formula & symmetry & system & functional & remark & result \\
\hline
BaB4O8 & R-3m & - & ML-r²SCAN+U & - & orientation-averaged linear expansion coefficient α(300 K) 4.4 ppm/K \\
I-42d CuAlSe2(101) on Fm-3m KCl(100), fit 2 & - & - & ML-r²SCAN+rVV10 with HSE06 band edges & - & ΔEv (CuAlSe2 relative to KCl) 2.51 eV \\
amorphous SiO2/HfO2 with a mixed-oxide dipole layer (75% Zr, 25% Ga) & - & - & ML-r²SCAN & a learned potential made the glass; this method failed a lab check; the HfO2 is largely crystalline & ΔVt -0.048 V \\
EuBeSi & I41md & - & ML-r²SCAN & - & modulus of rigidity (G) 54 GPa \\
(105)-oriented Fe3Ni8 surface & I4/mmm & - & ML-r²SCAN & - & work function φ 4.85 eV \\
glassy Hf0.54Ge0.36Si0.1O0.8N0.8 & - & - & ML-r²SCAN+rVV10 & a learned potential made the glass & per-atom formation energy -2.02 eV/atom \\
In3GaAs4 & P-43m & hydrogen in an interstitial position & an ML model of the study of a defect (r²SCAN+rVV10, against HSE06's band edges) & further charges may be stable & defect formation energy (DFE) with EF at the center of the band gap, under defect-favoring growth conditions 1.52 eV \\
Cd2GeSnP4 & I-4 & germanium-on-tin antisite, growth conditions giving the lowest defect formation energy & ML-r²SCAN with HSE06 band edges & further charges may be stable & formation energy (EF = Eg/2) 0.01 eV \\
amorphous Al64La36 oxide & - & - & ML-r²SCAN+rVV10 & a learned potential made the glass & mass density 4.52 g/cc \\
crystalline W3MoC4 on top of HfO2 & - & - & ML-r²SCAN & a learned potential made the glass; this method failed a lab check & gate electrode EWF 4.24 eV \\
MgCr2O4 & Fd-3m & - & ML-r²SCAN+U & without LO-TO splitting & highest optical phonon frequency at Γ 675 cm^-1 \\
LaCuTeS & P21/c & arsenic dopant on a lanthanum site & ML-r²SCAN with HSE06 band edges & further charges may be stable & charge-state transition level (0/-1) referenced to the VBM 0.77 eV \\
FrNdZnPo3 & Cmcm & - & ML-r²SCAN+rVV10 & 4f levels left out & estimated VBM–CBM gap 1.27 eV \\
Na2BaSnO4 & P2/m & - & ML-r²SCAN+rVV10 & - & formation enthalpy -2.08 eV/atom \\
Sc2TiGa & P4/mmm & - & ML-r²SCAN & - & Drude plasma frequency 2.41 eV \\
weberite calcium pyroantimonate & - & - & ML-r²SCAN & - & K0 158 GPa \\
SrO-ended SrTiO3(001) with a Nb(110) overlayer & - & - & ML-r²SCAN+rVV10 with HSE06 band edges & - & n-type SBH -0.01 eV \\
Y3TaNi8Pd2Rh2 & Ibam & - & ML-r²SCAN & - & Drude plasma frequency 2.53 eV \\
Sr3Cu8Zn3 & Immm & (013) surface & ML-r²SCAN & - & work function φ 3.05 eV \\
Mg4AlCuPd & P-1 & - & ML-r²SCAN & - & K0 65 GPa \\
La4RhAu & P4/mmm & - & ML-r²SCAN & - & K0 45.1 GPa \\
BaSc2O4 & Cmcm & Fe on Sc's site, in the growth that favours it most & ML-r²SCAN with HSE06 band edges & further charges may be stable & formation energy (EF = Eg/2) 0.60 eV \\
LuCu2Mg & Fm-3m & - & ML-GGA-PBEsol & - & modulus of rigidity (G) 38.6 GPa \\
Ba8CoSr2 & C2/m & - & ML-r²SCAN & - & modulus of rigidity (G) 5.3 GPa \\